Estimated by a model fitted to DFT

Within ML-estimated HSE06, one Ni atom in an interstitial position with an extra C atom between lattice sites as its nearest neighbour in diamond cubic Si (Fd-3m) (remark: shallow levels aren't counted) is found to have a 0/-1 thermodynamic level below the CBM of 0.16 eV.
A Ni interstitial beside a Mn atom occupying a Zn site in zinc-blende ZnS was studied in surrogate HSE06 (remark: shallow levels aren't counted), where its CBM-referenced depth of ε(0/-1) equals 0.74 eV.
Zr occupying one Y site with Mg at a site normally held by Y as its nearest neighbour in bixbyite Y2O3 was studied in ML-estimated HSE06 (remark: shallow levels aren't counted), where its ε(+1/0) measured down from the conduction band edge equals 4.93 eV.
The Ge_Sn substitutional defect paired with a vacant Sn site at nearest-neighbour distance in rutile SnO2 was studied in surrogate HSE06 (remark: shallow levels aren't counted), where its CBM-referenced depth of ε(+1/0) equals 1.93 eV.